orthorhombic InI(010) grown on orthorhombic BaNb2O6(021), fit 3 by ML-r2SCAN+rVV10 (remark: this method failed a lab check) → work of separation 0.41 J/m²
cubic LaB6(111) grown on tetragonal BiOCl(001) by ML-r2SCAN+rVV10 (remark: this method failed a lab check) → work of separation 0.34 J/m²
I4/mmm TiAl3(101) on Pmmn Ag3Sn(100) by ML-r2SCAN+rVV10 (remark: this method failed a lab check) → work of separation 2.44 J/m²
tetragonal Sn(110) grown on trigonal CaZn2P2(10-11) by ML-r2SCAN+rVV10 (remark: this method failed a lab check) → work of separation 0.59 J/m²
hexagonal Ru(0001) grown on cubic CdTe(111)A, fit 2 by ML-r2SCAN+rVV10 (remark: this method failed a lab check) → work of separation 1.82 J/m²
hexagonal WC(11-20) grown on cubic SnF3(100) by ML-r2SCAN+rVV10 (remark: this method failed a lab check) → work of separation 1.47 J/m²
rutile-type IrO2(110) grown on tetragonal WSi2(110), fit 4 by ML-r2SCAN+rVV10 (remark: this method failed a lab check) → work of separation 3.25 J/m²
Fm-3m NaI(100) on Fm-3m MgO(100) by ML-r2SCAN+rVV10 (remark: this method failed a lab check) → work of separation 0.27 J/m²